The following values are all machine-learning estimates of the named functional's results, rather than calculations or measurements. Some random noise has been added.

Method: ML-predicted r2SCAN; property: interface segregation energy (lowest-energy interface site minus semiconductor bulk site); structure: an interstitial Ag atom at the plane of contact between Cd and Si(110) (remark: an idealized interface); value: -2.0 eV.
The ML-predicted r2SCAN result for the segregation energy (final minus initial energy as the dopant leaves the semiconductor interior for the best interface site) of interstitial Mn at the buried interface of NbSi2 (CrSi2 type)-covered SiGe(001) (remark: an idealized interface) is about -3.1 eV.
We report the ML-predicted r2SCAN segregation energy (negative when the best interface site is more stable than a site inside the semiconductor) for N at an interstitial site at the interface that Si(001) forms with Lu5Si3 (remark: an idealized interface) as -2.63 eV.
Density functional theory with ML-predicted r2SCAN puts the best-site segregation energy (interface minus semiconductor interior) for Sn occupying one Si site at the interface of Eu on Si(001) (remark: an idealized interface) at about -2.06 eV.
The segregation energy (best interface site versus semiconductor bulk, negative values favour pile-up) that ML-predicted r2SCAN assigns to an interface between TiIr3 and Si(001) containing the B interstitial (remark: an idealized interface) is -3.4 eV.
In the ML-predicted r2SCAN description of a single S atom replacing Si at the junction of Nb4N5 and Si(001) (remark: an idealized interface), the interfacial dopant segregation energy is -1.58 eV.
The ML-predicted r2SCAN data give the bulk-to-interface segregation energy for one C atom in place of a host Si atom at the interface between PtGe2 and Si(110) (remark: an idealized interface) as -0.8 eV.
ML-predicted r2SCAN segregation energy per atom (most stable interface position minus a position inside the semiconductor) for the H_i defect sitting between the La film and the Si(001) surface (remark: an idealized interface): -1.92 eV.
The ML-predicted r2SCAN data give the segregation energy (minimum dopant energy over interface sites minus its energy within the semiconductor) for one P atom in place of a host Si atom at the interface of Pb on Si(001) (remark: an idealized interface) as -0.89 eV.
We consider S occupying one Si site where VGe2 meets Si(110) (remark: an idealized interface), for which the ML-predicted r2SCAN segregation energy (minimum dopant energy over interface sites minus its energy within the semiconductor) is -2.89 eV.
What does ML-predicted r2SCAN give for the segregation energy (final minus initial energy as the dopant leaves the semiconductor interior for the best interface site) of interstitial Cl at an interface site in the LaRu2/Ge(001) stack (remark: an idealized interface)? -5.0 eV.
The short answer is that the ML-predicted r2SCAN segregation energy (energy change on moving the dopant from inside the semiconductor to its most stable interface site) for the In_Si substitutional defect at the plane of contact between Mo and Si(001) (remark: an idealized interface) is -0.84 eV.
Applied to Te substituting for Si where RhSb (relaxed from COD 9009911) meets Si(001) (remark: an idealized interface), ML-predicted r2SCAN gives the interface segregation energy as -1.54 eV.
For the Te-on-Si substitution at the Si(111) face beneath a layer of V4As3 (remark: an idealized interface), the ML-predicted r2SCAN interfacial segregation energy is about -1.8 eV.
Result for an interstitial Sc atom at an interface site in the V3Ge (relaxed from COD 1538974)/Si(111) stack (remark: an idealized interface), ML-predicted r2SCAN level, interfacial dopant segregation energy: -2.62 eV.
For the bulk-to-interface transfer energy (dopant energy at the best interface site minus that in the semiconductor) of the In (body-centred tetragonal)/Ge(110) interface with an interstitial Mn atom (remark: an idealized interface), ML-predicted r2SCAN yields -2.48 eV.
In the ML-predicted r2SCAN description of As substituting for Si at the junction of NbCrN and Si(001) (remark: an idealized interface), the interface segregation energy (lowest-energy interface site minus semiconductor bulk site) is -1.00 eV.
